Machine-learning estimates, not calculations

Within ML-r²SCAN+rVV10, MgB2(0001) on top of TiB2(0001) is found to have a work of separation of 9.29 J/m2.

Ti3SiC2(0001) on top of TlF(100) was studied in ML-r²SCAN+rVV10 (remark: this method failed a lab check: work of separation), where its work of separation equals 1.3 J/m2.

NdTe(100) on top of NdCd(100) was studied in ML-r²SCAN+rVV10, where its work of separation equals 1.52 J/m2.

Within ML-r²SCAN+rVV10, WB(001) on top of Cr3Si(100) is found to have a work of separation of 5.43 J/m2.

Within ML-r²SCAN+rVV10, YCu5(0001) on top of Ni(110) is found to have a work of separation of 3.97 J/m2.

Ni3Si(100) on top of Pt(111) was studied in ML-r²SCAN+rVV10, where its work of separation equals 4.95 J/m2.

Within ML-r²SCAN+rVV10, Ru2B3(10-11) on top of NbAu2(10-11) is found to have a work of separation of 3.72 J/m2.

P63/mmc Tc(10-11) on Im-3m Ta(110) was studied in ML-r²SCAN+rVV10, where its work of separation equals 5.79 J/m2.

Within ML-r²SCAN+rVV10, Ir2P(100) on top of HfTe5(010) is found to have a work of separation of 1.42 J/m2.

TaN(10-10) (P-6m2) on top of VTc(111) was studied in ML-r²SCAN+rVV10, where its work of separation equals 3.24 J/m2.

Ti5Si3(10-10) on top of Al(111) was studied in ML-r²SCAN+rVV10, where its work of separation equals 3.63 J/m2.

Within ML-r²SCAN+rVV10, P63/mmc Zr(0001) on Fm-3m Cs2ZrCl6(111) (remark: this method failed a lab check: work of separation) is found to have a work of separation of 0.6 J/m2.

Fm-3m DyH2(110) on F-43m ZnTe(110) was studied in ML-r²SCAN+rVV10 (remark: this method failed a lab check: work of separation), where its work of separation equals 0.96 J/m2.

TiRu(111) on top of AlN(10-10) was studied in ML-r²SCAN+rVV10 (remark: this method failed a lab check: work of separation), where its work of separation equals 2.51 J/m2.

Within ML-r²SCAN+rVV10, KLaS2(0001) on top of tetragonal HfO2(101) is found to have a work of separation of 0.36 J/m2.

Pr2O2S(0001) on top of Si(110) was studied in ML-r²SCAN+rVV10, where its work of separation equals 1.25 J/m2.

Within ML-r²SCAN+rVV10, TiTc(100) on top of WN(10-10) is found to have a work of separation of 3.54 J/m2.

Within ML-r²SCAN+rVV10, Rh(111) on top of Bi(01-15) is found to have a work of separation of 2.15 J/m2.

Within ML-r²SCAN+rVV10, ZrB2(11-20) on top of Cu(110) is found to have a work of separation of 3.81 J/m2.

R-3m GaGeTe(0001) on Immm CsS(010) was studied in ML-r²SCAN+rVV10, where its work of separation equals 0.2 J/m2.

Within ML-r²SCAN+rVV10, Zr5Al3C(10-11) on top of CuS(0001) is found to have a work of separation of 3.14 J/m2.

Ni2In3(10-10) on top of WN(0001) was studied in ML-r²SCAN+rVV10, where its work of separation equals 3.83 J/m2.

Al(100) on top of LaB6(111) was studied in ML-r²SCAN+rVV10, where its work of separation equals 1.37 J/m2.

Within ML-r²SCAN+rVV10, TaRuSb(110) on top of In4Sn3O12(001) is found to have a work of separation of 2.38 J/m2.

Lu(10-10) on top of Hf3AlN(001) was studied in ML-r²SCAN+rVV10, where its work of separation equals 3.09 J/m2.

I4/m Ti5Se4(110) on Im-3m Ta(110) was studied in ML-r²SCAN+rVV10, where its work of separation equals 2.39 J/m2.

Within ML-r²SCAN+rVV10, Cr5B3(101) on top of CrO2(110) is found to have a work of separation of 3.1 J/m2.

Within ML-r²SCAN+rVV10, CuInSe2(110) on top of ZrOS(110) is found to have a work of separation of 1.1 J/m2.

Within ML-r²SCAN+rVV10, Pd2B(010) on top of PdSb2(111) is found to have a work of separation of 2.44 J/m2.

Within ML-r²SCAN+rVV10, TiSi2(010) (Fddd) on top of VTc(110) is found to have a work of separation of 4.26 J/m2.

TiAlN2(001) [rock salt (100)] on top of ZrW2(111) was studied in ML-r²SCAN+rVV10, where its work of separation equals 3.51 J/m2.

Sc2S3(001) on top of Cu3TaTe4(110) was studied in ML-r²SCAN+rVV10, where its work of separation equals 0.53 J/m2.